These calculated values have been blurred a little, so none is exact.

Within approximate r2SCAN, the energy of the highest-lying transition state in which the impurity atom moves for the Be–vacancy pair moving on the Al sublattice in zinc-blende AlAs (F-43m, net charge -4) (remark: The guest and the vacancy have formal charges of one sign, so they may repel, and be kept together only by the definition) comes to about 2.21 eV.
Turning to the F–vacancy pair moving on the O sublattice in α-quartz GeO2 (P3_121, triply positive) (remark: The guest and the vacancy have formal charges of one sign, so they may repel, and be kept together only by the definition; In r2SCAN a form with the empty site further from the guest, or the host further rearranged, lies up to 0.2 eV below the lowest compact form), the approximate HSE06 energy of the highest-lying transition state in which the impurity atom moves amounts to 2.19 eV.
Using approximate HSE06, we find that the energy of the highest-lying transition state in which the impurity atom moves for the Mg–vacancy pair moving on the Ga sublattice in zinc-blende GaP (F-43m, net charge -4) (remark: The guest and the vacancy have formal charges of one sign, so they may repel, and be kept together only by the definition; In r2SCAN a form with the empty site further from the guest, or the host further rearranged, lies up to 0.3 eV below the lowest compact form; The r2SCAN search in 216 sites also met a path whose top is at only about 1.8 eV) is 1.20 eV.
With exchange and correlation described by approximate r2SCAN, the energy of the highest-lying transition state in which the impurity atom moves for the S–vacancy pair moving on the As sublattice in zinc-blende AlAs (F-43m, doubly positive) (remark: The guest and the vacancy have formal charges of one sign, so they may repel, and be kept together only by the definition) is about 2.20 eV.
The energy of the highest-lying transition state in which the impurity atom moves that approximate r2SCAN assigns to the N–vacancy pair moving on the C sublattice in 4H-CSi (P6_3mc, singly negative) is about 3.5 eV.
The approximate HSE06 prediction for the energy of the highest-lying transition state in which the impurity atom moves of the Zr–vacancy pair moving on the In sublattice in zinc-blende InP (F-43m, doubly negative) is about 0.93 eV.
